bilayer Nb2NiSe6 was studied in ML-r2SCAN+rVV10 (remark: this method failed a lab check), where its work of separation equals 0.347 J/m².